ML estimates for materials that may not exist (not simulated directly).

amorphous Al57Si18B15Zr10 oxynitride with 23% N by ML-r2SCAN with HSE06's shift (remark: a learned potential made the glass; this method failed a lab check) → estimated optical band gap Eg from the Tauc plot 4.58 eV